Neural-network predictions for materials that may not exist (not simulated directly).

crystal & symmetry & method & formation energy per atom [eV per atom] \\
\hline
Fe$_5$Rh$_2$Pt$_5$ & C2/m, monoclinic & ML-r2SCAN & -0.26 \\
Cu$_2$ZrI$_6$ & Pc, monoclinic & ML-r2SCAN & -0.69 \\
Te2PdIn & F-43m & ML-r2SCAN & -0.36 \\
Fr$_2$SiP$_6$Pt & P2/m, monoclinic & ML-r²SCAN+rVV10 & -0.49 \\